Estimates from a network trained on simulations (not simulated directly).

compound & theory & remark & electron barrier [eV] \\
\hline
GaN (10$\bar{1}$0)–Eu interface & ML-r²SCAN with HSE06 band edges & this method failed a lab check & 0.98 \\
Tm on Ga2AsP(110) & ML-r²SCAN with HSE06 band edges & this method failed a lab check; 4f levels left out & 0.92 \\
GaN (000$\bar{1}$)–Ag interface & ML-r²SCAN with HSE06 band edges & this method failed a lab check & 2.51 \\
3C-SiC (100)–Pt$_{3}$Sn interface & ML-r²SCAN with HSE06 band edges & this method failed a lab check & 0.73 \\
6H-SiC (0001)–ScCu$_{2}$Ga interface & ML-r²SCAN with HSE06 band edges & this method failed a lab check & 1.03 \\
Ni2P on AlGaN2(10-10) & ML-r²SCAN with HSE06 band edges & this method failed a lab check & 1.73 \\
BeTe (001)–HfRu interface & ML-r²SCAN with HSE06 band edges & this method failed a lab check & 1.83 \\
Si (100)–AuIn$_{2}$ interface & ML-r²SCAN with HSE06 band edges & this method failed a lab check & 0.67 \\
MoIr3 on ZnSe(110) & ML-r²SCAN with HSE06 band edges & this method failed a lab check & 0.82 \\
Ga$_{2}$AsSb (001)–Y$_{2}$C interface & ML-r²SCAN with HSE06 band edges & this method failed a lab check & -0.21 \\
diamond (111)–VNi$_{3}$ interface & ML-r²SCAN with HSE06 band edges & this method failed a lab check & 4.21 \\
SiGe (100)–In interface & ML-r²SCAN with HSE06 band edges & this method failed a lab check & 0.83 \\
PdSn3 on CdS(0001) & ML-r²SCAN with HSE06 band edges & this method failed a lab check & 0.26 \\
Ge (110)–IrGe interface & ML-r²SCAN with HSE06 band edges & this method failed a lab check & 0.68 \\
YZn12 on ZnO(0001) & ML-r²SCAN with HSE06 band edges & this method failed a lab check & -0.54 \\
BAs (001)–Ti$_{2}$Ga interface & ML-r²SCAN with HSE06 band edges & this method failed a lab check & 1.02 \\
H-terminated diamond (111)–LaPt$_{5}$ interface & ML-r²SCAN with HSE06 band edges & this method failed a lab check & 4.15 \\
GaN (10$\bar{1}$0)–Au$_{2}$Ga interface & ML-r²SCAN with HSE06 band edges & this method failed a lab check & 1.01 \\
β-Ga$_{2}$O$_{3}$ (010)–Ta interface & ML-r²SCAN with HSE06 band edges & this method failed a lab check & 0.21 \\
Ta3B4 on α-Ga2O3(0001) & ML-r²SCAN with HSE06 band edges & this method failed a lab check & 0.41 \\
O-terminated diamond (100)–ScIn$_{3}$ interface & ML-r²SCAN with HSE06 band edges & this method failed a lab check & 3.54 \\
RuGa on ZnO(10-10) & ML-r²SCAN with HSE06 band edges & this method failed a lab check & -0.02 \\
TiCu on ZnS(001) & ML-r²SCAN with HSE06 band edges & this method failed a lab check & 1.05 \\
α-Ga$_{2}$O$_{3}$ (0001)–CaAu$_{5}$ interface & ML-r²SCAN with HSE06 band edges & this method failed a lab check & 0.80 \\
Sc3RuC4 on O-terminated diamond(001) & ML-r²SCAN with HSE06 band edges & this method failed a lab check & 3.73 \\
InGaAs$_{2}$ (001)–Co interface & ML-r²SCAN with HSE06 band edges & this method failed a lab check & 0.02 \\
β-Ga$_{2}$O$_{3}$ (100)–Be$_{5}$Au interface & ML-r²SCAN with HSE06 band edges & this method failed a lab check & -0.13 \\
N-terminated diamond (100)–PdCoO$_{2}$ interface & ML-r²SCAN with HSE06 band edges & this method failed a lab check & 3.40 \\
RuB2 on AlGaN2(000-1) & ML-r²SCAN with HSE06 band edges & this method failed a lab check & 1.23 \\
H-terminated diamond (100)–CoGa interface & ML-r²SCAN with HSE06 band edges & this method failed a lab check & 4.91 \\
AlSb (110)–ZrIr$_{2}$ interface & ML-r²SCAN with HSE06 band edges & this method failed a lab check & 0.85 \\
Sc5Si3 on CdS(0001) & ML-r²SCAN with HSE06 band edges & this method failed a lab check & -0.39 \\